Surrogate-model predictions

Calculations on the (In_Si–Se_C) defect complex in 4H-carborundum with ML-estimated hybrid DFT (HSE06) yield a binding energy (positive if they attract) (In_Si(-1) + Se_C(+2) → In_Si–Se_C(+1)) of 1.19 eV.